Neural-network predictions for real and hypothetical materials (not calculations)

1. AuPd on HfO₂: ML-DFT-r2SCAN (remark: a learned potential made the glass) unrelaxed work of separation 0.91 J/m²
2. Mn3Pt on amorphous HfO2: ML-DFT-r2SCAN (remark: a learned potential made the glass) unrelaxed work of separation 2.38 J/m²
3. TaN on SiO₂: ML-DFT-r2SCAN (remark: a learned potential made the glass) unrelaxed work of separation 1.51 J/m²
4. AlSb on HfO₂, with 4.5 interfacial O atoms per nm²: ML-DFT-r2SCAN (remark: a learned potential made the glass) unrelaxed work of separation 3.04 J/m²
5. Zn₃Ni on Al₂O₃, with 2 interfacial O atoms per nm²: ML-DFT-r2SCAN (remark: a learned potential made the glass) unrelaxed work of separation 1.76 J/m²
6. crystalline Al₃Re on HfSiO₄, with 7 interfacial O atoms per nm²: ML-DFT-r2SCAN (remark: a learned potential made the glass) unrelaxed work of separation 1.87 J/m²
7. largely disordered InNb on ZrO₂: ML-DFT-r2SCAN (remark: a learned potential made the glass) unrelaxed work of separation 1.54 J/m²
8. crystalline Ti₃Pt on ZrO₂: ML-DFT-r2SCAN (remark: a learned potential made the glass) unrelaxed work of separation 4.55 J/m²